Estimates for ideal, clean interfaces

At the ML-predicted r2SCAN+rVV10 level, Sb2Te(0001)/BaAg5(10-10) shows a work of separation (WoS) of 1.16 J m-2.
At the ML-predicted r2SCAN+rVV10 level, In(110)/Ca4P2O(001) (remark: this method failed a lab check: work of separation) shows a work of separation (WoS) of 0.8 J m-2.
According to ML-predicted r2SCAN+rVV10, a Mo(110) coating on OsB2(210) (remark: this method has passed no lab check, and failed one on pairs that react) has an interfacial cleavage energy of 4.55 J m-2.
At the ML-predicted r2SCAN+rVV10 level, NiGe(001)/GaGeTe(0001) (remark: this method failed a lab check: work of separation) shows a work of separation (WoS) of 0.42 J m-2.
At the ML-predicted r2SCAN+rVV10 level, ThRh3(110)/CuCrO2(11-20) (remark: this method failed a lab check: work of separation) shows a work of separation (WoS) of 2.49 J m-2.
At the ML-predicted r2SCAN+rVV10 level, W2C(010)/Fe(110) shows a work of separation (WoS) of 4.79 J m-2.
According to ML-predicted r2SCAN+rVV10, AuSn(10-11)/InTaO4(11-1) (remark: this method failed a lab check: work of separation) has a work of separation (WoS) of 0.77 J m-2.
At the ML-predicted r2SCAN+rVV10 level, Ta2B(211)/Li3N(11-20) (remark: this method failed a lab check: work of separation) shows a work of separation (WoS) of 2.82 J m-2.
According to ML-predicted r2SCAN+rVV10, TiN(001) on Al-ended Ti3AlC2(0001) (312 MAX structure) (remark: this method has passed no lab check, and failed one on pairs that react) has an interfacial cleavage energy of 1.43 J m-2.
According to ML-predicted r2SCAN+rVV10, NdTe(100)/MnPt(001) has a work of separation (WoS) of 2.03 J m-2.
At the ML-predicted r2SCAN+rVV10 level, WS2(0001)/Sr3V2O8(0001) shows a work of separation (WoS) of 0.37 J m-2.
At the ML-predicted r2SCAN+rVV10 level, a Hf(0001) coating on VSi-terminated V3Si(001) (remark: this method has passed no lab check, and failed one on pairs that react) shows an interfacial cleavage energy of 4.29 J m-2.